Surrogate-model predictions

cubic Ac(111) on top of cubic V3Sb(111) / surrogate r²SCAN+rVV10 / work of separation: 2.54 J/m²
orthorhombic ZrGe(110) on top of orthorhombic YScO3(100) / surrogate r²SCAN+rVV10 (remark: this method failed a lab check: work of separation) / work of separation: 1.87 J/m²
hexagonal Dy(10-10) on top of rhombohedral CaSnO3(01-12) / surrogate r²SCAN+rVV10 (remark: this method failed a lab check: work of separation) / work of separation: 2.91 J/m²
tetragonal SrGa4(112) on top of cubic RuSe2(100) / surrogate r²SCAN+rVV10 (remark: this method failed a lab check: work of separation) / work of separation: 1.41 J/m²